Estimated by a model fitted to DFT

compound & symmetry & system & method & remark & result \\
\hline
C & Fd-3m & single B atom replacing C paired with substitutional Si on the C site at nearest-neighbour distance & ML-HSE06 & shallow levels aren't counted & energy of the +1/0 transition above the valence band top 0.29 eV \\
c-Si & - & P occupying one Si site immediately neighbouring one Li atom in place of a host Si atom & ML-HSE06 & shallow levels aren't counted & +1/0 ionization level above the VBM 0.03 eV \\